Neural-network predictions for real and hypothetical materials (not first-principles results).

compound; symmetry; method; remark; result
YLuO3–KTa0.5Nb0.5O3 heterointerface on KNbO3(001); -; an ML model of a dielectric-dependent hybrid with spin–orbit coupling; this method failed a lab check; valence band step from KTa0.5Nb0.5O3 to YLuO3 0.29 eV
amorphous Si41Ti38Mg21 oxide; -; ML-DFT-r2SCAN; a learned potential made the glass; formation energy per atom (ΔE_f) -2.96 eV per atom
amorphous K0.68Y0.32O0.82; -; ML-r²SCAN+rVV10; a learned potential made the glass; Young's modulus 36.9 GPa
Ba9Ti3Ge3N7; Fm-3m; ML-DFT-r2SCAN; -; predicted E_gap 0.00 eV